Estimates for ideal, clean interfaces

With ML-r2SCAN+rVV10, we obtain for Cu2CdSnTe4(001) with a Te(10-10) overlayer a work of separation of 0.33 J/m².
With ML-r2SCAN+rVV10, we obtain for AcOCl(001) with a Cr(110) overlayer (remark: this method failed a lab check: work of separation) a work of separation of 0.68 J/m².
Calculations on HoTl(100) with a BaMoO3(100) overlayer with ML-r2SCAN+rVV10 yield a work of separation of 3.45 J/m².
With ML-r2SCAN+rVV10, we obtain for I4/m Hf5Te4(110) on Fm-3m ErSb(100) a work of separation of 0.83 J/m².
Calculations on LuS(100) with a LaCu2(0001) overlayer with ML-r2SCAN+rVV10 yield a work of separation of 1.81 J/m².
Calculations on RbHoS2(0001) with a Ti2AlC(0001) overlayer with ML-r2SCAN+rVV10 (remark: this method failed a lab check: work of separation) yield a work of separation of 0.33 J/m².
With ML-r2SCAN+rVV10, we obtain for P63/mmc Ta2GaC(0001) on P-3m1 PdTe2(0001) a work of separation of 2.71 J/m².
With ML-r2SCAN+rVV10, we obtain for I-43d Y2C3(100) on Pm-3m BaZrO3(100) (remark: this method failed a lab check: work of separation) a work of separation of 1.74 J/m².
With ML-r2SCAN+rVV10, we obtain for YSe(100) with a Ni3P(110) overlayer a work of separation of 1.98 J/m².
Calculations on Cu15Si4(110) with a bcc W(110) overlayer with ML-r2SCAN+rVV10 yield a work of separation of 4.29 J/m².
With ML-r2SCAN+rVV10, we obtain for ThSe2(101) with an Ag(110) overlayer (remark: this method failed a lab check: work of separation) a work of separation of 0.86 J/m².
With ML-r2SCAN+rVV10, we obtain for Ca(001) on TaB(111) (CrB structure) (remark: this method has passed no lab check, and failed one on pairs that react) a work of separation of 2.18 J/m².
With ML-r2SCAN+rVV10, we obtain for YMg(111) with a CuAu(001) overlayer a work of separation of 3.58 J/m².
Calculations on P-4m2 CdZnTe2(001) [zincblende (100)] on Fm-3m BaO(100) with ML-r2SCAN+rVV10 yield a work of separation of 0.68 J/m².
With ML-r2SCAN+rVV10, we obtain for Co2FeAl(110) with a Pt3Ge(112) overlayer a work of separation of 3.74 J/m².
Calculations on P63/mmc Zr2InN(0001) on P63/mmc WS2(0001) with ML-r2SCAN+rVV10 (remark: this method failed a lab check: work of separation) yield a work of separation of 2.33 J/m².
Calculations on CoSi2(111) with an IrO2(110) overlayer with ML-r2SCAN+rVV10 yield a work of separation of 3.19 J/m².
Calculations on BaSrTi2O6(100) [perovskite (110)] with a TlBr(110) overlayer with ML-r2SCAN+rVV10 yield a work of separation of 0.59 J/m².
Calculations on BiO2(11-1) with an YVO4(100) overlayer with ML-r2SCAN+rVV10 yield a work of separation of 0.33 J/m².
Calculations on the PbWO4(101)/Ta(110) interface with ML-r2SCAN+rVV10 (remark: this method failed a lab check: a work of adhesion's change between two substrates) yield a work of separation of 1.15 J/m².
With ML-r2SCAN+rVV10, we obtain for Ge(100) with a PaAs(100) overlayer (remark: this method failed a lab check: work of separation) a work of separation of 1.82 J/m².
With ML-r2SCAN+rVV10, we obtain for Nb3Sn(111) with a SrPd2(100) overlayer a work of separation of 2.68 J/m².
Calculations on InBi(001) with a Nb5Se4(110) overlayer with ML-r2SCAN+rVV10 yield a work of separation of 0.58 J/m².
With ML-r2SCAN+rVV10, we obtain for RuB2(100) with a CoPt(100) overlayer a work of separation of 3.75 J/m².
Calculations on P21/c LaVO4(011) on C2/m In2Ge2O7(010) with ML-r2SCAN+rVV10 yield a work of separation of 1.24 J/m².
Calculations on Fe3O4(111) with a Ni3Sn4(001) overlayer with ML-r2SCAN+rVV10 yield a work of separation of 2.29 J/m².
With ML-r2SCAN+rVV10, we obtain for the zinc blende-structured BN(110)/CuPd(110) interface (remark: this method failed its lab check) a work of separation of 1.62 J/m².
Calculations on TiSi2(111) [Fddd] with a Ti3Se4(10-10) overlayer with ML-r2SCAN+rVV10 yield a work of separation of 1.52 J/m².
Calculations on ThIr5(10-10) with a SrTl(110) overlayer with ML-r2SCAN+rVV10 yield a work of separation of 2.85 J/m².
With ML-r2SCAN+rVV10, we obtain for Fm-3m VN(100) on Ccce AuSn4(110) a work of separation of 0.9 J/m².
With ML-r2SCAN+rVV10, we obtain for SnTe(100) with a ZrCoBi(110) overlayer a work of separation of 1.38 J/m².
Calculations on NaCl(100) with a SrTl(110) overlayer with ML-r2SCAN+rVV10 (remark: this method failed a lab check: work of separation) yield a work of separation of 0.42 J/m².